Predictions of a model fitted to DFT for possibly hypothetical materials (not calculations).

With ML-r2SCAN+rVV10, we obtain for TlH₂SbCl₆ (R3̄) a heat of formation of -0.9 eV/atom.

With ML-DFT-r2SCAN, we obtain for La₃RhPd₂In₂Ge (Amm2) a plasma energy of 2.9 eV.

Calculations on the (130) facet of InAl₄Sb₅ (I4̄) with ML-DFT-r2SCAN yield a surface energy of 0.7 J m-2.

Calculations on β-Al₁.₅Ga₀.₅O₃/β-Al₁.₂₅In₀.₅Ga₀.₂₅O₃, (2̄01) orientation, at the in-plane lattice constant of β-Ga₂O₃ with an ML model of a dielectric-dependent hybrid + spin-orbit coupling (remark: this method failed a lab check) yield an Ec(β-Al₁.₂₅In₀.₅Ga₀.₂₅O₃) - Ec(β-Al₁.₅Ga₀.₅O₃) of -0.6 eV.

With ML-PBEsol+U, we obtain for CrFe2AsP2O11 (Cm) an electronic contribution to the dielectric constant of 4.4.

Calculations on bilayer NiTeSe₄ with ML-r2SCAN+rVV10 (remark: this method failed a lab check) yield an ideal work of separation of 0.38 J m-2.

With ML-r2SCAN, without spin-orbit coupling, over all directions, we obtain for Sr2ScVO6 (P21/c) an electron effective mass m* of 0.9 m_0.

Calculations on a KNdS₂ (101̄4)/Cu (100) junction, coincidence cell 4 with ML-r2SCAN+rVV10 (remark: this method failed a lab check) yield a work of separation W_sep of 1.2 J m-2.

With ML-HSE06, on the structure from r2SCAN+U, we obtain for Y₁₄CrGa₂Mo₁₅O₄₈ (P1̄) an electronic contribution to the dielectric constant of 5.2.

Calculations on NaYbSe₂ (R3̄m) with ML-r2SCAN+rVV10 yield a predicted VBM–CBM gap of 0.0 eV.

Calculations on Zn₀.₅₆₂₅Cd₀.₄₃₇₅Se/Zn₀.₄₃₇₅Cd₀.₅Mg₀.₀₆₂₅Se, (001) orientation, at the in-plane lattice constant of InP with ML-HSE06 + spin-orbit coupling (remark: this method failed a lab check) yield an Ec(Zn₀.₄₃₇₅Cd₀.₅Mg₀.₀₆₂₅Se) - Ec(Zn₀.₅₆₂₅Cd₀.₄₃₇₅Se) of 0.0 eV.

Calculations on S-Ge-Te-Si glass (35 at.% Ge, 19 at.% Te and 10 at.% Si, balance S) with an ML model of a learned potential yield a mass density of 3.7 g/cm^3.

Calculations on GdAl₆Ga₆ (Cmmm) with ML-DFT-r2SCAN yield a plasma energy of 6.1 eV.

With an ML model of the study of adsorption in HSE06 (starting from r2SCAN's structures), we obtain for the (001) facet of CaIrSb (Pnma) an adsorption energy E_ads of CO calculated with the HSE06 hybrid functional of -2.0 eV.

With ML-r2SCAN+D3, we obtain for Te-Ge-Se-Si glass (13 at.% Ge, 8 at.% Se and 4 at.% Si, balance Te) (remark: a learned potential made the glass) a ΔEf of 0.1 eV/atom.

Calculations on the RuO₂ (110)–MoS₂ monolayer interface with ML-r2SCAN+rVV10 with HSE06 band edges (remark: this method failed a lab check) yield an n-type Schottky barrier height of 1.2 eV.

With ML-r2SCANh, we obtain for BaAl2O4 (Pnma) (remark: without LO-TO splitting) a maximum zone-center phonon frequency (no LO-TO splitting) of 783 cm-1.

With ML-r2SCAN+U, we obtain for Y₃Ir₄(PO₄)₆ (P2₁) an effective mass of holes of 12 m_0.

Calculations on (Sr₀.₇₁Mg₀.₂₉)O glass with ML-r2SCAN+rVV10 (remark: a learned potential made the glass) yield an energy of formation of -2.9 eV/atom.

Calculations on a neutral Mo vacancy in Cu3MoO6 (Pa-3) (Mo-rich) with ML-DFT-r2SCAN yield a defect formation energy of 11.5 eV.

With ML-DFT-r2SCAN, we obtain for Er₃Al₂ (P4₂/mnm) a shear modulus of 41 GPa.

With ML-DFT-r2SCAN, we obtain for YZn3 (Pnma) a resistivity ρ at 300 K of 38 μΩ cm.

With ML-r2SCAN+rVV10 with HSE06 band edges, we obtain for P-31m BaSb2O6(10-12) on Fm-3m LaP(100) an Ev(BaSb₂O₆) - Ev(LaP) of -3.9 eV.

With an ML model of a dielectric-dependent hybrid + spin-orbit coupling, we obtain for PbSnO₃/LaScO₃, (001) orientation, at the in-plane lattice constant of KNbO₃ (remark: this method failed a lab check) an Ev(PbSnO₃) - Ev(LaScO₃) of 0.5 eV.

With ML-DFT-r2SCAN, we obtain for In-Se-Te glass (32 at.% Se and 24 at.% Te, balance In) (remark: a learned potential made the glass) a static dielectric constant of 19.

With ML-r2SCAN+rVV10, we obtain for Ge-Ga-Se glass (35 at.% Ga and 26 at.% Se, balance Ge) (remark: a learned potential made the glass) an energy of formation of -0.2 eV/atom.

With ML-r2SCAN+rVV10, we obtain for BaY10AlAg8Pt2 (R3m) a B0 of 64 GPa.

Calculations on monolayer Bi2Se3 on Ru(11-20) with ML-r2SCAN+rVV10 with HSE06 band edges (remark: this method failed a lab check) yield an n-type Schottky barrier height of -0.4 eV.

Calculations on V_S⁰ in Sr₄LaAsS₄ (I4/m) (μ_S at the S-rich limit) with ML-r2SCAN+rVV10 yield a defect formation energy of 5.2 eV.

With ML-DFT-r2SCAN, we obtain for amorphous Zn50Ga26In24 oxide (remark: a learned potential made the glass) a static dielectric constant of 13.

With ML-r2SCAN+rVV10, we obtain for B₁₈.₈Al₁₃.₂Si₈O₅₁.₅N₈.₄ glass (remark: a learned potential made the glass) an energy of formation of -2.5 eV/atom.

With ML-DFT-r2SCAN, we obtain for Zn₄OS₃ (C2) a heat of formation of -1.1 eV/atom.